Compound & Symmetry & Functional & Cohesive energy with SOC [eV per atom] \\
\hline
Ca$_{2}$YSn$_{2}$ & P4/mbm, #127 & ML-r²SCAN & 3.6 \\
Ba$_{3}$Bi(BSe$_{3}$)$_{3}$ & R$\bar{3}$, #148 & ML-r²SCAN & 4.1 \\
Hf3PdSe2 & P21/m & ML-r²SCAN & 5.5 \\
GdTiO$_{3}$ & P2$_{1}$/m, #11 & ML-r²SCAN & 6.9 \\
Y$_{5}$Rh$_{2}$Sn & I4/mcm, #140 & ML-r²SCAN & 5.0 \\
YPd3RuPt13 & Cm & ML-r²SCAN & 5.2 \\
KRbSeO$_{3}$ & P$\bar{3}$m1, #164 & ML-r²SCAN & 3.7 \\
ordered BeZrAs$_{1.5}$P$_{0.5}$ & C2, #5 & ML-r²SCAN & 4.7 \\
YLiSe2 & Pm & ML-r²SCAN & 4.5 \\
GaNbWO$_{6}$ & Pbcn, #60 & ML-r²SCAN & 6.1 \\
Zr$_{32}$BC$_{24}$N$_{7}$ & P4/mmm, #123 & ML-r²SCAN & 7.5 \\
NaTh$_{2}$S$_{3}$ & P$\bar{3}$m1, #164 & ML-r²SCAN & 5.5 \\
DyZr$_{2}$In$_{4}$Ge$_{2}$ & P6$_{3}$/mmc, #194 & ML-r²SCAN & 4.0 \\
TmHf2Ru3 & P4/mmm & ML-r²SCAN & 6.5 \\
ordered GaVSn$_{0.5}$Si$_{0.5}$ & P3, #143 & ML-r²SCAN & 4.0 \\
CsMgBiF$_{6}$ & P$\bar{3}$1c, #163 & ML-r²SCAN+rVV10 & 4.1 \\